Estimated by a model fitted to DFT

## P4/mmm TiAl(101) on P4/mmm TiAlN2(110) [rock salt (100)]
ML-r2SCAN+rVV10 results
work of separation W_sep: 1.9 J/m^2

## SrF2(111) (Fm-3m) covered by Mo3Ga(111) (Pm-3n)
ML-r2SCAN+rVV10 results
remark: this method failed a lab check: work of separation
work of separation W_sep: 1.5 J/m^2

## PbTe(110) (Fm-3m) covered by Ni3P(100) (I-4)
ML-r2SCAN+rVV10 results
remark: this method failed a lab check: work of separation
work of separation W_sep: 1.5 J/m^2

## Sr2ZnN2(110) (I4/mmm) covered by WS2(0001) (P6_3/mmc)
ML-r2SCAN+rVV10 results
work of separation W_sep: 0.5 J/m^2

## R-3m Ca2AsI(0001) on Pnma BaSi2O5(100)
ML-r2SCAN+rVV10 results
work of separation W_sep: 0.3 J/m^2

## Rh(111) on BeO(11−20) (wurtzite structure)
ML-r2SCAN+rVV10 results
remark: this method failed a lab check: a work of adhesion's change between two substrates
work of separation W_sep: 1.1 J/m^2

## KAgO(110) (I4/mmm) covered by AlN(11-20) (P6_3mc)
ML-r2SCAN+rVV10 results
work of separation W_sep: 1.2 J/m^2

## ScGe2(010) (Cmcm) covered by Al(110) (Fm-3m)
ML-r2SCAN+rVV10 results
work of separation W_sep: 2.2 J/m^2

## TiAl(101)–ZrO2(101) (tetragonal zirconia type) interface
ML-r2SCAN+rVV10 results
remark: this method failed a lab check: a work of adhesion's change between two substrates
work of separation W_sep: 1.7 J/m^2

## Bi2O3(010) (P2_1/c) covered by AlTi4N3(0001) (P6_3/mmc)
ML-r2SCAN+rVV10 results
remark: this method failed a lab check: work of separation
work of separation W_sep: 2.2 J/m^2

## Fd-3m LaRh2(110) on F-43m LuNiSb(110)
ML-r2SCAN+rVV10 results
remark: this method failed a lab check: work of separation
work of separation W_sep: 2.6 J/m^2

## Sn(100)–rutile-structured RuO2(110) interface
ML-r2SCAN+rVV10 results
remark: this method has passed no lab check, and failed one on pairs that react
work of separation W_sep: 1.7 J/m^2

## P-43m Cu3TaSe4(110) on F-43m ZnS(110)
ML-r2SCAN+rVV10 results
work of separation W_sep: 0.8 J/m^2

## Sn(100) (I4_1/amd) covered by ZrIr3(111) (Pm-3m)
ML-r2SCAN+rVV10 results
work of separation W_sep: 3.1 J/m^2

## Mg(0001)–N-ended TaN(0001) (tungsten carbide type) interface
ML-r2SCAN+rVV10 results
remark: this method has passed no lab check, and failed one on pairs that react
work of separation W_sep: 4.4 J/m^2

## ErMg(110) (Pm-3m) covered by YMg(100) (Pm-3m)
ML-r2SCAN+rVV10 results
work of separation W_sep: 2 J/m^2

## Mn2Au(001) (I4/mmm) covered by Pd(111) (Fm-3m)
ML-r2SCAN+rVV10 results
work of separation W_sep: 3.8 J/m^2

## Cu(110) (Fm-3m) covered by NiAs(10-11) (P6_3/mmc)
ML-r2SCAN+rVV10 results
work of separation W_sep: 2.7 J/m^2

## ZrGe(110) (Pnma) covered by PrPt2(110) (Fd-3m)
ML-r2SCAN+rVV10 results
work of separation W_sep: 3.3 J/m^2

## R-3 Te4O9(0001) on P63/mmc WS2(0001)
ML-r2SCAN+rVV10 results
work of separation W_sep: 0.3 J/m^2

## AlGaN2(100) (Pmc2_1) [wurtzite (11-20)] covered by HfSe3(001) (P2_1/m)
ML-r2SCAN+rVV10 results
work of separation W_sep: 0.4 J/m^2

## Fm-3m Pd(100) on Fm-3m Ni(100)
ML-r2SCAN+rVV10 results
work of separation W_sep: 4.2 J/m^2

## TiAl(101)–TaN-ended TaN(11−21) (ε-TaN type) interface
ML-r2SCAN+rVV10 results
remark: this method has passed no lab check, and failed one on pairs that react
work of separation W_sep: 3.2 J/m^2

## La2O2S(0001) (P-3m1) covered by ZrO2(111) (Fm-3m)
ML-r2SCAN+rVV10 results
work of separation W_sep: 1 J/m^2